Predictions of a model fitted to DFT for materials that may not exist (not first-principles results):

ML-r2SCAN+rVV10 run on C3BiH9 (P42/n) finished: ab-plane effective electron mass = 1.0 m_e